Na4SrSbBr9 in #82; ML-r2SCAN+rVV10 (remark: without LO-TO splitting); highest-frequency Γ mode without LO–TO splitting 189 cm-1
Ba3WO6 in P-1; ML-r2SCAN (remark: without LO-TO splitting); highest-frequency Γ mode without LO–TO splitting 791 cm-1
Ta3NbI8O6 in #2; ML-r2SCAN0 (remark: without LO-TO splitting); highest-frequency Γ mode without LO–TO splitting 821 cm-1
Li17MnN6 in #71; ML-B3LYP (remark: without LO-TO splitting); highest-frequency Γ mode without LO–TO splitting 804 cm-1
Ra4Yb2CoC3O14 in #8; ML-r2SCAN (remark: without LO-TO splitting); highest-frequency Γ mode without LO–TO splitting 1432 cm-1
SrCaSi2F12 in #3; ML-r2SCAN (remark: without LO-TO splitting); highest-frequency Γ mode without LO–TO splitting 793 cm-1
HfTi2AlN5 in #4; ML-r2SCAN (remark: without LO-TO splitting); highest-frequency Γ mode without LO–TO splitting 789 cm-1
RbGdMo2O8 in P2/c; ML-r2SCAN (remark: without LO-TO splitting); highest-frequency Γ mode without LO–TO splitting 952 cm-1